Estimated by a model fitted to DFT

Fd-3m ScNi2(110) on P63/mmc Os(0001) by ML-estimated r2SCAN+rVV10 => work of separation 4.91 J/m²
cubic RhSi(100) on rhombohedral MgCO3(10-14) by ML-estimated r2SCAN+rVV10 (remark: this method failed a lab check: work of separation) => work of separation 0.39 J/m²
TiAl-terminated antiperovskite-structured Ti3AlC(001)/Al(001) interface by ML-estimated r2SCAN+rVV10 (remark: this method has passed no lab check, and failed one on pairs that react) => work of separation 2.49 J/m²
hexagonal Nb2AlC(10-10) on cubic Sc3InN(110) by ML-estimated r2SCAN+rVV10 => work of separation 2.19 J/m²